Mg₃₀TiVO₃₂ [P4/mmm]; ML-HSE06; estimated band gap 2.16 eV
Sr₃Se₂F₂ [C2/m]; ML-HSE06; estimated band gap 3.50 eV
Cu₂HgSiTe₃S [Cm]; ML-HSE06; estimated band gap 0.84 eV
InAsO₄ [C2/m]; ML-HSE06; estimated band gap 3.85 eV